| Crystal | Space group | Case | Functional | Formation enthalpy [eV] |
|---|---|---|---|---|
| NiSc₂SbO₆ | I2₁2₁2₁ | V_O (q = 0) center, O-rich | ML-r2SCAN+U | 3.7 |